Estimated by a model fitted to DFT

{"formula": "4H-SiC", "case": "Sc occupying one C site directly beside the P-on-Si substitution", "xc": "ML-predicted HSE06", "binding energy of the pair in charge state 0 [eV]": 1.49}
{"formula": "α-quartz SiO2", "sg": "P3221", "case": "K at an interstitial site and one C atom in an interstitial position on neighbouring sites", "xc": "surrogate HSE06", "binding energy of the complex formed via C_i(+2) + K_i(+1) → C_i–K_i(+3) [eV]": -1.31}
{"formula": "baddeleyite (ZrO2)", "case": "complex of Cl in place of one O atom and Cu substituting for Zr", "xc": "ML-estimated HSE06", "neutral-state association energy [eV]": 5.71}
{"formula": "monoclinic HfO2", "case": "F on O's site next to interstitial Na", "xc": "ML-predicted HSE06", "energy gain upon F_O(-1) + Na_i(-1) → F_O–Na_i(-2) [eV]": 0.63}
{"formula": "zinc-blende GaAs", "sg": "F-43m", "case": "nearest-neighbour pair of Be occupying one Ga site and Te at a site normally held by As", "xc": "ML-predicted HSE06", "neutral complex dissociation energy [eV]": 1.83}
{"formula": "wurtzite AlN", "sg": "P63mc", "case": "C on Al's site next to interstitial N", "xc": "ML-HSE06", "binding energy, neutral complex from neutral partners [eV]": 4.89}
{"formula": "β-Si3N4", "case": "Be_Si substitution paired with the Si vacancy", "xc": "surrogate HSE06", "energy gain upon Be_Si(-2) + v_Si(-1) → Be_Si–v_Si(-3) [eV]": -0.3}
{"formula": "θ-Al2O3", "case": "Ba on Al's site next to Cl on O's site", "xc": "surrogate HSE06", "binding energy (positive if they attract) (Ba_Al(0) + Cl_O(+1) → Ba_Al–Cl_O(+1)) [eV]": 0.86}